{"compound": "tetragonal HfZr6Al intermetallic", "space_group": "P4/mmm", "method": "ML-r²SCAN", "ε2 at 0.75 eV excluding the intraband (Drude) term": 68}
{"compound": "rhombohedral barium aluminum germanide Ba3Al4Ge4", "space_group": "R3", "method": "ML-r²SCAN", "ε2 at 0.75 eV excluding the intraband (Drude) term": 13.3}
{"compound": "cubic manganese bismuth sulfide Mn3Bi2S2", "space_group": "I213", "method": "ML-r²SCAN+rVV10", "ε2 at 0.75 eV excluding the intraband (Drude) term": 32.4}
{"compound": "tetragonal praseodymium cobalt silicide PrCo9Si4", "space_group": "I4/mcm", "method": "ML-r²SCAN", "ε2 at 0.75 eV excluding the intraband (Drude) term": 51.0}
{"compound": "rhombohedral Pt2SeZn", "space_group": "R-3m", "method": "ML-r²SCAN", "ε2 at 0.75 eV excluding the intraband (Drude) term": 36.5}
{"compound": "rhombohedral Sr3Ag4Al intermetallic", "space_group": "R-3m", "method": "ML-r²SCAN", "ε2 at 0.75 eV excluding the intraband (Drude) term": 43.1}
{"compound": "orthorhombic Y2Zr2Ga5Co8Ru3", "space_group": "Pmm2", "method": "ML-r²SCAN", "ε2 at 0.75 eV excluding the intraband (Drude) term": 45.9}
{"compound": "hexagonal CaAgFe intermetallic", "space_group": "P-62m", "method": "ML-r²SCAN", "ε2 at 0.75 eV excluding the intraband (Drude) term": 46.8}
{"compound": "La6Pd2Ga", "space_group": "R-3m", "method": "ML-r²SCAN+rVV10", "ε2 at 0.75 eV excluding the intraband (Drude) term": 59}
{"compound": "tetragonal UV2Co15Ni2 intermetallic", "space_group": "P4/mmm", "method": "ML-r²SCAN", "ε2 at 0.75 eV excluding the intraband (Drude) term": 70}
{"compound": "rhombohedral AgLaMg2Ir4 intermetallic", "space_group": "R-3m", "method": "ML-r²SCAN", "ε2 at 0.75 eV excluding the intraband (Drude) term": 53}
{"compound": "hexagonal Sr10Ga5Ag5Rh intermetallic", "space_group": "P-6m2", "method": "ML-r²SCAN", "ε2 at 0.75 eV excluding the intraband (Drude) term": 40.2}
{"compound": "tetragonal Cr3Fe2Co3Ir6 intermetallic", "space_group": "P-421m", "method": "ML-r²SCAN", "ε2 at 0.75 eV excluding the intraband (Drude) term": 66}
{"compound": "cubic LiTlCuPd intermetallic", "space_group": "Pm-3m", "method": "ML-r²SCAN", "ε2 at 0.75 eV excluding the intraband (Drude) term": 19.5}
{"compound": "tetragonal BaCaLa3Y3 intermetallic", "space_group": "P4mm", "method": "ML-r²SCAN", "ε2 at 0.75 eV excluding the intraband (Drude) term": 48.9}
{"compound": "orthorhombic Y2Pt3Al5 intermetallic", "space_group": "Ibam", "method": "ML-r²SCAN", "ε2 at 0.75 eV excluding the intraband (Drude) term": 53}
{"compound": "trigonal Y18TaTe2Se6S6O3", "space_group": "P-3m1", "method": "ML-r²SCAN", "ε2 at 0.75 eV excluding the intraband (Drude) term": 35.1}
{"compound": "orthorhombic Mg5In6CuAgPd", "space_group": "Amm2", "method": "ML-r²SCAN", "ε2 at 0.75 eV excluding the intraband (Drude) term": 72}
{"compound": "tetragonal SrRh2Cr2 intermetallic", "space_group": "P4/nmm", "method": "ML-r²SCAN", "ε2 at 0.75 eV excluding the intraband (Drude) term": 41.1}
{"compound": "Mg2ThIn5", "space_group": "I4/mmm", "method": "ML-r²SCAN", "ε2 at 0.75 eV excluding the intraband (Drude) term": 73}
{"compound": "tetragonal lanthanum cobalt ruthenium phosphide La2Co3RuP4", "space_group": "P-4m2", "method": "ML-r²SCAN", "ε2 at 0.75 eV excluding the intraband (Drude) term": 29.2}
{"compound": "orthorhombic iridium aluminum silicide Ir2AlSi", "space_group": "Amm2", "method": "ML-r²SCAN", "ε2 at 0.75 eV excluding the intraband (Drude) term": 14.5}
{"compound": "Ru3Si", "space_group": "Fm-3m", "method": "ML-r²SCAN", "ε2 at 0.75 eV excluding the intraband (Drude) term": 36.3}
{"compound": "orthorhombic nickel tin phosphide NiSn3P2", "space_group": "Ibam", "method": "ML-r²SCAN", "ε2 at 0.75 eV excluding the intraband (Drude) term": 24.9}